ZrRuNi2 (P4/nmm) | ML-r²SCAN | highest magnetic moment on any atom 0.58 μB
WIr3 (P4/mmm) | ML-r²SCAN | cohesive energy with SOC 7.01 eV atom⁻¹
CaK$_2$O$_4$Si (Pca2$_1$) | ML-r²SCAN | highest lattice vibrational frequency 997 1/cm
Ag$_2$Al$_4$CaGaTb (Pnma) | ML-r²SCAN | reflectance (λ = 450 nm) 59.0 %